Estimates for ideal, clean interfaces

MgPd (111) (Pm-3m) on Pd (110) (Fm-3m) | ML-r2SCAN+rVV10 | separation work: 3.81 J m-2